Si0.68Ta0.25Ti0.07O1.493N0.421 glass | an ML model of a learned potential | density: 3.82 g/cm3
As32Ge7Te61 glass | an ML model of a learned potential | density: 5.35 g/cm3
Ge33Sb17Se24Te26 glass | an ML model of a learned potential | density: 5.27 g/cm3
85.1SiO2-8.6Y2O3-6.3Al2O3 glass (mol%) | an ML model of a learned potential | density: 2.66 g/cm3
La0.55Si0.45O1.171N0.37 glass | an ML model of a learned potential | density: 5.00 g/cm3
As21Sb28Ga10Se41 glass | an ML model of a learned potential | density: 5.18 g/cm3
Mg0.58Si0.42O1.198N0.148 glass | an ML model of a learned potential | density: 2.76 g/cm3
Si0.77Sc0.23O1.616N0.18 glass | an ML model of a learned potential | density: 2.58 g/cm3
Te48Sb10S31Si11 glass | an ML model of a learned potential | density: 4.38 g/cm3
amorphous Ti40Ta33As27 oxide | an ML model of a learned potential | density: 4.93 g/cm3
Ga24Ge7Te53Se16 glass | an ML model of a learned potential | density: 5.13 g/cm3
Si0.53Al0.29Y0.18O1.262N0.335 glass | an ML model of a learned potential | density: 3.18 g/cm3
Sb29Ge12Se59 glass | an ML model of a learned potential | density: 4.87 g/cm3
61.4SrO-20.5Sc2O3-18.1SiO2 glass (mol%) | an ML model of a learned potential | density: 3.97 g/cm3
As21S72Te7 glass | an ML model of a learned potential | density: 2.85 g/cm3
La0.57Al0.43O1.091N0.273 glass | an ML model of a learned potential | density: 5.06 g/cm3
amorphous Si60Ta37Mg3 oxide | an ML model of a learned potential | density: 4.01 g/cm3
Ge0.98Y0.02O1.548N0.295 glass | an ML model of a learned potential | density: 3.57 g/cm3
amorphous As55Al29Mg16 oxynitride with 18% N | an ML model of a learned potential | density: 3.65 g/cm3
amorphous Sc62As38 oxynitride with 23% N | an ML model of a learned potential | density: 4.09 g/cm3
Ge42As7Se30Te21 glass | an ML model of a learned potential | density: 4.87 g/cm3
72.6SiO2-15.9Ta2O5-11.5Al2O3 glass (mol%) | an ML model of a learned potential | density: 3.47 g/cm3
Sb22Te68Se10 glass | an ML model of a learned potential | density: 5.91 g/cm3
76.5SiO2-14.2Al2O3-9.3Y2O3 glass (mol%) | an ML model of a learned potential | density: 2.75 g/cm3
amorphous Sb45Al42Ti13 oxide | an ML model of a learned potential | density: 4.03 g/cm3
Sb25Si51Te24 glass | an ML model of a learned potential | density: 4.58 g/cm3
amorphous Ge27As28Se45 | an ML model of a learned potential | density: 4.38 g/cm3
amorphous Ge52Al48 oxide | an ML model of a learned potential | density: 3.30 g/cm3
Ta0.53Sn0.47O1.228N0.691 glass | an ML model of a learned potential | density: 6.09 g/cm3
Ge28Si17Se31Te24 glass | an ML model of a learned potential | density: 4.31 g/cm3
As14Sb18Te57Se11 glass | an ML model of a learned potential | density: 5.68 g/cm3
Si0.74Al0.26O1.269N0.401 glass | an ML model of a learned potential | density: 2.58 g/cm3